## 1L TiS₃ supported on Pb(100)
ML-r²SCAN+rVV10 with HSE06 band edges results
remark: this method failed a lab check
φ_Bn: 0.20 eV

## InBiSr₂S₅ (space group Pmma, No. 51)
ML-r²SCAN+rVV10 results
effective mass of a hole (m*_h): 1.06 m_e

## Ba3SrCa4O8 (space group R-3m)
ML-r²SCAN results
optical dielectric constant: 3.75

## C₁₀H₁₀F₂O₄Se₂ (space group P1̄, No. 2)
ML-r²SCAN+rVV10 results
electron effective mass m*: 3.3 m_e